| Formula | Symmetry | System | Functional | Remark | Result |
|---|---|---|---|---|---|
| CrN(100) [Fm-3m]/InGaN2(100) [Pmc21] [wurtzite (11-20)] heterojunction | - | - | ML-r2SCAN+rVV10 with HSE06 band edges | - | VBO (CrN relative to InGaN2) 0.57 eV |
| Ba2MgTi3Sn4 intermetallic | P-4m2, no. 115 | - | ML-r²SCAN | - | predicted band-gap energy 0.00 eV |
| TcCoAl intermetallic | I4mm, no. 107 | (103) surface plane | ML-r²SCAN | - | surface formation energy 2.45 J m⁻² |
| Sr2RhSi (strontium rhodium silicide) | R3m, no. 160 | - | ML-r2SCAN+rVV10 | - | predicted band-gap energy 0.00 eV |
| β-Ga2O3(100)–NbSn2 interface | - | - | ML-r²SCAN | - | interface energy per unit area 0.91 J m⁻² |
| Na4GaBTa2O10 | P21/m, no. 11 | - | ML-r²SCAN | - | bulk modulus B 129 GPa |
| amorphous Ge51Ta21Sb25S3 | - | - | ML-r2SCAN+rVV10 | a learned potential made the glass | Young's modulus 72 GPa |
| HgTi2 intermetallic | P43212, no. 96 | (100) surface plane | ML-r²SCAN | - | surface formation energy 1.56 J m⁻² |